Neural-network predictions (not simulated directly)

Ba3Co6AgRh2 [Pmmm]
functional: ML-r2SCAN
Drude plasma energy ħΩ_p: 2.57 eV